Surrogate-model predictions for known or invented materials (not first-principles results)

Task: estimate the ML-r²SCAN result for a (011)-oriented surface of Pd₃Na₂O₄ (Immm, no. 71) (from the bulk band edges).
Answer: ionization energy 3.92 eV

Task: estimate the ML-r²SCAN result for Au₈BiAg₇Cu₇ (P2₁/m, no. 11).
Answer: formation energy -0.01 eV/atom